formula, space group, functional, effective mass of holes [m0]
La₃Au₂MoO₉, P-3m1, ML-r²SCAN+U, 2.6
Cs4Ru2OF10, P1, ML-r2SCAN meta-GGA, 40
RbPuH2Br8, P-1, ML-r²SCAN+rVV10, 5
CsMoH₂Br₈, P-1, ML-r²SCAN+U+rVV10, 2.7
GeSeO₄, Pnma, ML-r2SCAN meta-GGA, 4
Si₁₀H₁₂AgN₇O₃, P-1, ML-r²SCAN+rVV10, 5
Cr₂TaMoO₆, R3, ML-r²SCAN+U, 6
CdBe₂S₃, Fdd2, ML-r2SCAN meta-GGA, 0.9
CaAg₅SbO₆, P-31c, ML-r2SCAN meta-GGA, 1.7
Li₄InCr₃O₈, R-3m, ML-r²SCAN+U, 5
C₁₄H₁₈Cu₂Cl₂N₂, P-1, ML-r²SCAN+rVV10, 14
NaAgGa₂O₄, P-3m1, ML-r2SCAN meta-GGA, 2.4
cesium sodium yttrium fluoride (Cs₂NaYF₆), Fm-3m, ML-r2SCAN meta-GGA, 9
Ag₄MgF₆, P4/mnc, ML-r²SCAN+U, 6
C13H14INTe2S2, P21, ML-r²SCAN+rVV10, 5
lanthanum zinc titanate (La₂ZnTiO₆), P2₁/c, ML-r²SCAN+rVV10, 1.6